Estimated by a model fitted to DFT

Q: What does ML-estimated r2SCAN+rVV10 give for Au(110) on Al(111)?
A: The ideal work of separation is 2.63 J m⁻².

Q: What does ML-estimated r2SCAN+rVV10 give for rhombohedral CuAlO2(11-20) on SrS(100)?
A: The ideal work of separation is 0.85 J m⁻².

Q: What does ML-estimated r2SCAN+rVV10 give for Al(111) on CaSnO3(001) (orthorhombic perovskite structure) (remark: this method failed a lab check: a work of adhesion's change between two substrates)?
A: The ideal work of separation is 1.94 J m⁻².

Q: What does ML-estimated r2SCAN+rVV10 give for Si(110) on ZnSb(100)?
A: The ideal work of separation is 1.5 J m⁻².

Q: What does ML-estimated r2SCAN+rVV10 give for MgAg(100) on TaN(11-20) [P-62m]?
A: The ideal work of separation is 2.34 J m⁻².

Task: estimate the ML-estimated r2SCAN+rVV10 result for Fm-3m TiN(100) on Fm-3m ZrN(100).
Answer: ideal work of separation 1.3 J m⁻²

Q: What does ML-estimated r2SCAN+rVV10 give for TiSi(110) on Th(110)?
A: The ideal work of separation is 2.68 J m⁻².

Task: estimate the ML-estimated r2SCAN+rVV10 result for YRh2(110) on NdAlO3(11-20) (remark: this method failed a lab check: work of separation).
Answer: ideal work of separation 1.95 J m⁻²

Task: estimate the ML-estimated r2SCAN+rVV10 result for CrI3(0001) on RbTmO2(0001).
Answer: ideal work of separation 0.28 J m⁻²

Task: estimate the ML-estimated r2SCAN+rVV10 result for YPt2(111) on CaIn2P2(0001) (remark: this method failed a lab check: work of separation).
Answer: ideal work of separation 2.47 J m⁻²

Q: What does ML-estimated r2SCAN+rVV10 give for P63/mmc Pt2B(10-10) on P63/mmc NbSe2(0001)?
A: The ideal work of separation is 1.24 J m⁻².

Q: What does ML-estimated r2SCAN+rVV10 give for Zn(0001) on BaTe(100) (remark: this method failed a lab check: work of separation)?
A: The ideal work of separation is 0.66 J m⁻².

Task: estimate the ML-estimated r2SCAN+rVV10 result for AlNbO4(110) on HgCdTe2(100) [zincblende (110)].
Answer: ideal work of separation 0.38 J m⁻²

Q: What does ML-estimated r2SCAN+rVV10 give for Pd(001) on Al-terminated Ti2AlC(0001) (211 MAX structure) (remark: this method has passed no lab check, and failed one on pairs that react)?
A: The ideal work of separation is 5.14 J m⁻².

Q: What does ML-estimated r2SCAN+rVV10 give for V(110) on ZnO(10−10) (wurtzite structure) (remark: this method failed a lab check: a work of adhesion's change between two substrates)?
A: The ideal work of separation is 2.7 J m⁻².

Task: estimate the ML-estimated r2SCAN+rVV10 result for P21/m Bi2In4S9(001) on Fm-3m SrF2(110).
Answer: ideal work of separation 0.75 J m⁻²

Task: estimate the ML-estimated r2SCAN+rVV10 result for TaTe4(100) on Co2AlSi2(11-20).
Answer: ideal work of separation 1.01 J m⁻²

Task: estimate the ML-estimated r2SCAN+rVV10 result for Cmcm CaAg(001) on Cmcm Sr2Ta2O7(010) (remark: this method failed a lab check: work of separation).
Answer: ideal work of separation 1.1 J m⁻²

Task: estimate the ML-estimated r2SCAN+rVV10 result for Ta(110) on LaNbO4(110) (remark: this method failed a lab check: work of separation).
Answer: ideal work of separation 1.32 J m⁻²

Q: What does ML-estimated r2SCAN+rVV10 give for CdP2(100) on Ba2CaWO6(001)?
A: The ideal work of separation is 0.71 J m⁻².

Task: estimate the ML-estimated r2SCAN+rVV10 result for Sc(0001) on AlF3(11−20) (rhombohedral trifluoride structure) (remark: this method failed a lab check: a work of adhesion's change between two substrates).
Answer: ideal work of separation 1.33 J m⁻²

Q: What does ML-estimated r2SCAN+rVV10 give for Sr2Ru3O10(100) on Nb2GaC(0001)?
A: The ideal work of separation is 5.16 J m⁻².

Task: estimate the ML-estimated r2SCAN+rVV10 result for Hf3Si2(100) on Ge(100) (remark: this method failed a lab check: work of separation).
Answer: ideal work of separation 2.81 J m⁻²

Q: What does ML-estimated r2SCAN+rVV10 give for TiGe2(010) on Rb2P3(001) (remark: this method failed a lab check: work of separation)?
A: The ideal work of separation is 0.45 J m⁻².